These calculated values have been blurred a little, so none is exact.

Here the barrier height for holes going from MoS2 to BiTeCl for the BiTeCl/MoS2 vdW heterojunction (remark: this method failed a lab check: barrier for holes) is given by approximate r2SCAN+rVV10 with HSE06 band edges as about 0.8 eV.
According to approximate r2SCAN+rVV10 with HSE06 band edges, the barrier height for holes going from antimonene to WSi2N4 for WSi2N4 on antimonene (remark: this method failed a lab check: barrier for holes) equals about 0.64 eV.
For the CdPSe3/GeSe vdW heterojunction (remark: this method failed a lab check: barrier for holes), the barrier height for holes going from GeSe to CdPSe3 at the approximate r2SCAN+rVV10 with HSE06 band edges level of theory is about 1.1 eV.
Question: For the BiOCl/MoxW1−xSe2 (x = 0.5) vdW heterojunction (remark: this method failed a lab check: barrier for holes), what is the barrier height for holes going from Mo0.5W0.5Se2 to BiOCl in approximate r2SCAN+rVV10 with HSE06 band edges? Answer: 2.6 eV.
According to approximate r2SCAN+rVV10 with HSE06 band edges, the barrier height for holes going from MoTe2 to MoSTe for the MoSTe/MoTe2 vdW heterojunction (remark: this method failed a lab check: barrier for holes) equals -0.3 eV.
